Estimates, from a fitted model

ML-estimated tensile modulus [GPa]:
Au3Si2 [No. 127]: 91
Ta0.135Ti0.405Fe0.3Al0.16: 194
TiAl0.4Si0.6Co2: 255
AlH2N: 77
SrFe2As0.95P1.05: 124
C5Ni4Ho: 214
CrN0.9506O0.0194: 440
LaSi0.2Ta2N0.8: 173